According to an ML model of a dielectric-dependent hybrid+SOC, Sr0.5Pb0.5HfO3/LaScO3, pseudomorphic on SrHfO3(001) (remark: this method failed a lab check) has a valence band offset ΔE_v (positive if lower in LaScO3) of 0.8 eV.